Machine-learning estimates, not calculations

{"compound": "baddeleyite-type HfO2", "system": "Si at a Hf site paired with a Hf atom at an interstitial site", "method": "ML-predicted HSE06", "binding energy (positive if they attract) (Si_Hf(0) + Hf_i(+1) → Si_Hf–Hf_i(+1)) [eV]": 2.54}
{"compound": "bixbyite In2O3", "system": "complex of Mg at an In site and a N interstitial", "method": "surrogate HSE06", "binding energy (positive if they attract) (between neutral defects) [eV]": 2.3}
{"compound": "rutile GeO2", "system": "germanium vacancy beside a Li_Ge substitution", "method": "surrogate HSE06", "binding energy (positive if they attract) (Li_Ge(-2) + v_Ge(0) → Li_Ge–v_Ge(-2)) [eV]": 1.39}
{"compound": "Si2N2O", "space_group": "Cmc21", "system": "Te substituting for O and an interstitial H atom side by side", "method": "ML-HSE06", "defect-pair binding energy for Te_O(0) + H_i(-1) → Te_O–H_i(-1) [eV]": 0.74}
{"compound": "α-Al2O3", "system": "C_Al-K_i complex", "method": "ML-estimated HSE06", "reaction energy gain for C_Al(-1) + K_i(+1) → C_Al–K_i(0) [eV]": 1.55}
{"compound": "m-ZrO2", "system": "complex of tungsten replacing a zirconium atom and a lithium interstitial", "method": "estimated HSE06", "binding energy for W_Zr(0) + Li_i(+1) → W_Zr–Li_i(+1) [eV]": 0.18}
{"compound": "C", "space_group": "Fd-3m", "system": "nearest-neighbour configuration of one N atom in an interstitial position and the Na interstitial", "method": "ML-estimated HSE06", "binding energy of the +2 complex [eV]": -0.24}
{"compound": "diamond cubic Si", "space_group": "Fd-3m", "system": "Au_Si-Be_i complex", "method": "surrogate HSE06", "energy gain upon Au_Si(0) + Be_i(0) → Au_Si–Be_i(0) [eV]": 1.34}
{"compound": "zinc-blende GaAs", "system": "nearest-neighbor pair of Zn replacing a Ga atom and Ta in place of one Ga atom", "method": "estimated HSE06", "binding energy (positive if they attract) (Ta_Ga(0) + Zn_Ga(-1) → Ta_Ga–Zn_Ga(-1)) [eV]": 0.07}
{"compound": "wurtzite AlN", "system": "substitutional Ti on the Al sublattice beside Mn at an Al site", "method": "surrogate HSE06", "energy released by the reaction Mn_Al(-1) + Ti_Al(-1) → Mn_Al–Ti_Al(-2) [eV]": -0.28}
{"compound": "wurtzite BeO", "space_group": "P63mc", "system": "Lu_Be-N_i pair", "method": "ML-predicted HSE06", "binding energy of the complex formed via Lu_Be(+1) + N_i(0) → Lu_Be–N_i(+1) [eV]": 0.54}
{"compound": "beta-Ga2O3", "space_group": "C2/m", "system": "complex of Re on the Ga sublattice and one Cr atom in an interstitial position at nearest-neighbour separation", "method": "surrogate HSE06", "binding energy (positive if they attract) (Fermi level at the host's own trapped hole's level) [eV]": -3.74}